CuScS2(0001) slab in P3m1, no. 156, from the bulk band edges
functional: ML-r2SCAN+rVV10
valence band maximum below the vacuum level: 4.95 eV

Sr2MgBN3(110) slab in P4/mmm, no. 123, from the bulk band edges
functional: ML-r²SCAN
valence band maximum below the vacuum level: 2.75 eV

Al2In4GaP7(001) slab in P-4m2, no. 115, from the bulk band edges
functional: ML-r²SCAN
valence band maximum below the vacuum level: 4.93 eV

Rb2TcCl5(100) slab in Pnma, no. 62, from the bulk band edges
functional: ML-HSE06
valence band maximum below the vacuum level: 5.81 eV

Cs3CaAs3SeO13(210) slab in C2, no. 5, from the bulk band edges
functional: ML-r2SCAN+rVV10
valence band maximum below the vacuum level: 6.80 eV

Ba2AgBi in Fm-3m, (110) surface, from the bulk band edges
functional: ML-HSE06
valence band maximum below the vacuum level: 2.92 eV

Al(SO4)F(100) slab in C2/c, no. 15, from the bulk band edges
functional: ML-HSE06
valence band maximum below the vacuum level: 11.07 eV

Mn2PtS6 in C2/m, (20-1) surface, from the bulk band edges
functional: ML-r2SCAN+rVV10
valence band maximum below the vacuum level: 6.06 eV

CsDyMgTe3(021) slab in Cmcm, no. 63, from the bulk band edges
functional: ML-HSE06
remark: 4f levels left out
valence band maximum below the vacuum level: 4.78 eV

M-LiTa3O8(010) slab, from the bulk band edges
functional: ML-HSE06
valence band maximum below the vacuum level: 9.60 eV

InAlP2(101) slab in I-42d, no. 122, from the bulk band edges
functional: ML-r²SCAN
valence band maximum below the vacuum level: 5.34 eV

Na2HgF6(001) slab in Amm2, no. 38, from the bulk band edges
functional: ML-HSE06
valence band maximum below the vacuum level: 9.30 eV

NaBeAs(11-24) slab in P63/mmc, no. 194, from the bulk band edges
functional: ML-r²SCAN
valence band maximum below the vacuum level: 4.35 eV

C4H4N8O2(101) slab in P21/c, no. 14, from the bulk band edges
functional: ML-HSE06
valence band maximum below the vacuum level: 7.66 eV

AgZnAuI4(103) slab in I-4, no. 82, from the bulk band edges
functional: ML-r²SCAN
valence band maximum below the vacuum level: 5.99 eV

silver plumbite(001) slab in P-1, no. 2, from the bulk band edges
functional: ML-HSE06
valence band maximum below the vacuum level: 5.31 eV